Neural-network predictions for known or invented materials (not calculations).

[ML-DFT-r2SCAN] IrPtSi2 (space group Pmc2_1, no. 26): free-carrier plasma frequency = 3.98 eV
[ML-RPBE] CuGdGe4HoPt(411) slab (space group Immm, no. 71): N adsorption energy (RPBE) = -0.01 eV